Estimates, from a fitted model

For each compound: ML-estimated fundamental band gap [eV]; ML-estimated volume per atom [Å³/atom]
RbAgBr2O6: 3.93 17.27
In₀.₄₆O₀.₄Sb₁.₅₄Te₂.₆: 0.43 29.7
GaAg₂BS₄: 3.14 18.71
monoclinic Ta₂Rb₃PS₁₁ [No. 9]: 2.26 26.3
NaSc₁.₁₄Sb₀.₈₆O₄: 4.44 11.91
PrTaS4: 1.37 21.9
Yb₂Te₃O₁₂: 3.43 12.98
SnZnFe₂S₄: 1.12 20.7
SnBa₃Sb₂Te₈: 0.38 35.8
TlBiSeO₀.₃S₀.₇: 0.43 26.5
Zn0.3Ga0.78P0.7S0.22: 2.23 20.1
monoclinic Bi₂BaSe₄ [No. 14]: 0.69 30.2
Ga₄GeSe₇: 2.48 25.2
Na₀.₀₁Cs₃.₉₉HgSe₄HO₀.₅: 1.76 35.2
W₃FeZnO₈: 1.24 11.09
Bi₂InS₄: 1.24 24.6
sodium tetrathiosilicate: 3.74 22.1
CoP₀.₉₄Ta₀.₀₆S: 0.43 13.53
Rb₃P₉Se₄O₃₂: 4.90 14.30
Sc₂Si₂S₀.₅₆O₆.₄₄: 5.03 12.46
La₀.₅Bi₁.₅Se₀.₉₈S₀.₇₄Te₁.₂₂: 0.36 30.2
La₂Sn₀.₁Ge₀.₉Se₅: 1.43 26.3
Co₃Sn₀.₇₅In₁.₂₅S₂: 0.33 15.75
RuTe₁.₉₆Se₀.₀₄: 0.35 21.7